Surrogate-model predictions

ML-predicted HSE06 predicts that Mo on Be's site next to Zr on Be's site in bromellite (BeO) (remark: shallow levels aren't counted) has a (-2/-3) level measured from the valence band maximum of 9.18 eV.
surrogate HSE06 gives the N_i defect next to one H atom in an interstitial position in β-Ga2O3 (space group C2/m) a binding energy associated with H_i(+1) + N_i(+1) → H_i–N_i(+2) of 0 eV.
estimated HSE06 gives a complex of one Sr atom in place of a host Mo atom and the Sc-on-Mo substitution at nearest-neighbour separation in bulk 2H-MoS2 a complex binding energy with E_F at the conduction band's bottom of -1.21 eV.
ML-predicted HSE06 predicts that the first-neighbour pair formed by Ta on the Si sublattice and Cu substituting for Si in 4H-SiC has a pair binding energy (Cu_Si(-1) + Ta_Si(+1) → Cu_Si–Ta_Si(0)) of 0.83 eV.
ML-estimated HSE06 predicts that substitutional Sc on the Al site and substitutional Te on the O site on neighbouring sites in α-Al2O3 (remark: shallow levels aren't counted) has an energy of the +4/+3 transition above the valence band top of 0.63 eV.
ML-predicted HSE06 predicts that the F interstitial carrying total charge +1 in wurtzite ZnO has a rate-limiting migration barrier of 1.84 eV.
estimated HSE06 predicts that the first-neighbour pair formed by one Cr atom in an interstitial position and Al occupying one Hf site in Hf0.5Zr0.5O2 in hafnia's polar orthorhombic form, with Hf and Zr in alternate (001) planes has a binding energy for all-neutral constituents of 3.72 eV.
ML-estimated HSE06 predicts that the 1NN complex of a single Fe interstitial with Lu on the Hf sublattice in monoclinic HfO2 (space group P21/c) has a charge-neutral pair binding energy of 3.56 eV.